These calculated values have been blurred a little, so none is exact

corundum (Al2O3), Y_Al-Zn_Al complex
functional: approximate HSE06
E_C − ε(0/-1): 7.03 eV